Values estimated by a neural network for possibly hypothetical materials (not calculations):

Crystal	Space group	Method	Interband contribution to ε$_2$ at 1.25 eV
monoclinic Mo$_2$Cu$_3$Ag$_2$	C2/m, #12	ML-r²SCAN	38
monoclinic Ba$_2$InGaAs	P2$_1$/m, #11	ML-r²SCAN+rVV10	10
tetragonal Ca$_2$MgPt$_3$As$_4$	P$\bar{4}$m2, #115	ML-r²SCAN	20
triclinic Na$_5$SrCa$_2$In$_2$Sn$_2$	P1, #1	ML-r²SCAN	19
monoclinic Ce$_4$SnBiSe$_2$	P2/m, #10	ML-r²SCAN+rVV10	13
tetragonal Ca$_6$La$_3$Pt$_4$Se$_2$	P4/mbm, #127	ML-r²SCAN	18
tetragonal ScPdCuSi$_2$	I$\bar{4}$m2, #119	ML-r²SCAN	21
tetragonal LaAu$_{12}$Li$_3$	P4/mmm, #123	ML-r²SCAN	31
trigonal Sr$_3$Zn$_2$Ga$_6$Si$_8$Ir	P3, #143	ML-r²SCAN	19
MgSc5GaNi	I4/mcm	ML-r²SCAN	30
NbIn2SiPd15	P3m1	ML-r²SCAN	45
Ca2RhAg	P21/m	ML-r²SCAN	26
orthorhombic Na$_3$Ir$_4$Ge$_4$	Immm, #71	ML-r²SCAN	21
monoclinic TiCu$_3$Al	P2$_1$/m, #11	ML-r²SCAN	31
trigonal Ca$_2$PIn$_6$	P$\bar{3}$m1, #164	ML-r²SCAN	35
orthorhombic Ca$_2$Au$_2$GeSi	Cmmm, #65	ML-r²SCAN	17
Hf4ZrAl	P4/mmm	ML-r²SCAN	32
monoclinic La$_2$AgZn$_3$Ge$_4$	P2/m, #10	ML-r²SCAN	28
orthorhombic CaMg$_6$Ag$_6$	Pmma, #51	ML-r²SCAN	20
hexagonal Y$_4$GaCu$_3$Ag$_2$Au$_6$	P$\bar{6}$2m, #189	ML-r²SCAN	25
Sc3RuLi2	P-3m1	ML-r²SCAN	20
triclinic Sc$_8$U$_3$Ti$_{12}$NbN$_{24}$	P1, #1	ML-r²SCAN	23
orthorhombic Ca$_3$Ni$_4$As$_4$	Immm, #71	ML-r²SCAN	15
Y2Rh4MoAs3	P-4m2	ML-r²SCAN	24
tetragonal ZrMn$_{14}$Te$_7$As$_9$	I$\bar{4}$2d, #122	ML-r²SCAN	8
rhombohedral Pt$_4$ZnSi	R$\bar{3}$m, #166	ML-r²SCAN	25
tetragonal La$_3$Fe$_2$In$_2$N$_3$	I4/mmm, #139	ML-r²SCAN	16
monoclinic Ac$_4$TeSbSe$_2$	P2/m, #10	ML-r²SCAN+rVV10	3.0
tetragonal La$_9$Zr$_4$	I4/m, #87	ML-r²SCAN	45
tetragonal PdP$_4$	P4/nbm, #125	ML-r²SCAN+rVV10	14
monoclinic Hf$_2$Nb$_2$N$_3$	C2/m, #12	ML-r²SCAN	27
NiAg2In2	Cm	ML-r²SCAN	20